orthorhombic FeZrCuGe4 in Cmcm / ML-DFT (r2SCAN) / reflectance at 450 nm 55.4 %
La3Zr4ScRu8 in P-4m2 / ML-DFT (r2SCAN) / reflectance at 450 nm 47.6 %
Sr2Cu3Ge5 in Ibam / ML-DFT (r2SCAN) / reflectance at 450 nm 50.4 %
Hf6Al4Si2Mo3Rh15 in P21/c / ML-DFT (r2SCAN) / reflectance at 450 nm 50.0 %
NbW3Mo4 in Pmmm / ML-DFT (r2SCAN) / reflectance at 450 nm 56.4 %
Ti8Nb4NiPt in P-3 / ML-DFT (r2SCAN) / reflectance at 450 nm 55.7 %
rhombohedral MnSnS2 in R-3m / ML-DFT (r2SCAN) / reflectance at 450 nm 44.8 %
Rh5Ga2Sn in Pbam / ML-DFT (r2SCAN) / reflectance at 450 nm 58.8 %
rhombohedral VAl3 in R-3m / ML-DFT (r2SCAN) / reflectance at 450 nm 52.4 %
hexagonal AsAg6Al in P-6m2 / ML-DFT (r2SCAN) / reflectance at 450 nm 61.0 %
CuCo2O4 in Fd-3m / ML-DFT (r2SCAN) / reflectance at 450 nm 25.3 %
orthorhombic Ta3InN in Cmcm / ML-DFT (r2SCAN) / reflectance at 450 nm 51.0 %
orthorhombic WGa3 in Immm / ML-DFT (r2SCAN) / reflectance at 450 nm 50.3 %
trigonal Zr4Sr2CN in P-3m1 / ML-DFT (r2SCAN) / reflectance at 450 nm 38.0 %
tetragonal YCoIrRu2 in I-4m2 / ML-DFT (r2SCAN) / reflectance at 450 nm 60.9 %
orthorhombic CuSr2 in Immm / ML-DFT (r2SCAN) / reflectance at 450 nm 50.0 %